Machine-learning estimates, not calculations

formula  functional  remark  work of separation [J/m²]
P6222 NbSi2(10-10) on P6/mmm AlB2(10-11)  ML-predicted r2SCAN+rVV10  -  2.7
Nb-ended NbB$_{2}$(0001) with a Rh(111) overlayer  ML-predicted r2SCAN+rVV10  this method has passed no lab check, and failed one on pairs that react  6.2
orthorhombic Nb$_{3}$B$_{4}$(001) with a rhombohedral Ni$_{3}$S$_{2}$(10$\bar{1}$1) overlayer  ML-predicted r2SCAN+rVV10  -  3.3
hexagonal PbI$_{2}$(0001) [4H polytype] with a C11b TaNi$_{2}$(110) overlayer  ML-predicted r2SCAN+rVV10  this method failed a lab check: work of separation  0.7
P4/nmm Ta2Se(001) on P63/mmc NiSb(10-10)  ML-predicted r2SCAN+rVV10  -  0.4
cubic OsSi(100) with a rock-salt NbN(100) overlayer  ML-predicted r2SCAN+rVV10  this method failed a lab check: work of separation  3.5
MoB(112) with a Rh(111) overlayer  ML-predicted r2SCAN+rVV10  this method has passed no lab check, and failed one on pairs that react  4.7
Im-3m Na(100) on I4/mmm Pa(101)  ML-predicted r2SCAN+rVV10  -  1.1
SnSe(100) (Pnma) with a cubic ZrB$_{12}$(111) overlayer  ML-predicted r2SCAN+rVV10  this method failed a lab check: work of separation  1.1
face-centered cubic Au(110) with a hexagonal Nb$_{2}$GaC(0001) overlayer  ML-predicted r2SCAN+rVV10  -  3.9
orthorhombic HfSi(210) with an orthorhombic ScGe(111) overlayer  ML-predicted r2SCAN+rVV10  -  2.4
CrB-type TaB(010) with a CsCl-type TiRe(110) overlayer  ML-predicted r2SCAN+rVV10  -  6.2